formula, space group, system, theory, remark, result
Al3Ta5, I4/mcm, "neutral V(Ta), Ta-rich", ML-r2SCAN meta-GGA, -, ΔE_f 2.7 eV
junction between Al0.875In0.125P and Al0.625Ga0.375As0.375Sb0.625 grown on GaAs(110), -, -, ML-HSE06 + spin-orbit coupling, this method failed a lab check, conduction band discontinuity ΔE_c (positive if higher in the second layer) 0.1 eV
Y21V3Cr2Cu14, Imm2, -, ML-r2SCAN meta-GGA, -, modulus of rigidity (G) 31 GPa
"a-Al2O3 with a Ru3Al overlayer, with 7 interfacial O atoms per nm²", -, -, ML-r2SCAN meta-GGA, a learned potential made the glass; this method failed a lab check, effective work function of the metal on the dielectric 5.2 eV
amorphous Si42Al36La22 oxide, -, -, an ML model of a learned potential, -, mass density ρ_m 3.5 g/cc
Cu2O8Pd3, P4, -, ML-r2SCAN meta-GGA, -, static k value 14
Al4LaZn, Cmcm, -, ML-r2SCAN meta-GGA, -, compression modulus 75 GPa
Mn2Re7N14, Amm2, "neutral N vacancy, N-rich", ML-r2SCAN meta-GGA, -, ΔE_f 0.9 eV
junction between Ge0.15625Si0.84375 and Ge0.3125Si0.6875 grown on Si0.03125Ge0.96875(110), -, -, ML-HSE06 + spin-orbit coupling, this method failed a lab check, valence band discontinuity ΔE_v (positive if higher in the first layer) -0.1 eV
a-Si20.4Al11.4Ti3.9O61N3.2, -, -, an ML model of a learned potential, -, mass density ρ_m 2.5 g/cc
S2Se12Si7, I-4, -, ML-r2SCAN+rVV10, -, "isotopically pure average lattice thermal conductivity at 300 K (r2SCAN, BTE) 1.1 W/m-K"
B16Os16Pd7S, P6_3, -, ML-GGA-PBEsol, -, intrinsic resistivity at 300 K 66 uOhm cm
Mn2Si2Zr, I4/mmm, (116) surface plane, ML-r2SCAN meta-GGA, -, surface energy per unit area 2.0 J/m2
a-Si33Al11O3.4N52.7, -, -, ML-r2SCAN+rVV10, a learned potential made the glass, Young's modulus 247 GPa
Cmc21 SrBi2Ta2O9(100) on P4mm BaTiO3(100), -, -, ML-r2SCAN+rVV10, this method failed a lab check, ideal work of separation 1.8 J/m2
AlFSe, P4_2/mmc, (101) surface plane, ML-GGA-PBEsol, -, surface energy per unit area 0.6 J/m2